Values estimated by a neural network for materials that may not exist:

ML-r2SCAN with HSE06 band edges gives a vacant Ti site in triclinic RuTiO$_4$ (No. 2) (in the growth environment that most promotes this defect) (remark: further charges may be stable) a formation energy with the Fermi level at midgap of 3.02 eV. ML-HSE06 gives monoclinic CaVCl$_4$ (No. 12) an estimated energy gap of 4.20 eV. ML-r2SCAN gives Nb4NiIn (Cmmm) a formation energy of -0.06 eV atom⁻¹. ML-r2SCAN with HSE06's shift predicts that amorphous Ge37Si10Se29Te24 (remark: a learned potential made the glass; this method failed a lab check) has an estimated Tauc gap of 0.78 eV.